Estimated by a model fitted to DFT

| compound | functional | remark | work per unit area to separate the interface into two free surfaces [J/m^2] |
|---|---|---|---|
| I4/mmm NbGa3(101) on top of P63/mmc vanadium aluminum carbide (0001) | ML-estimated r2SCAN+rVV10 | - | 4.33 |
| P4/mmm manganese aluminum (001) on top of Pnma germanium monosulfide (100) | ML-estimated r2SCAN+rVV10 | this method failed a lab check: work of separation | 2 |
| Fm-3m calcium(100) on top of C2/m yttrium disilicate (110) | ML-estimated r2SCAN+rVV10 | this method failed a lab check: work of separation | 0.93 |
| P63/mmc Ti2AlN(10-10) on top of P-6m2 tungsten carbide (10-10) | ML-estimated r2SCAN+rVV10 | - | 3.04 |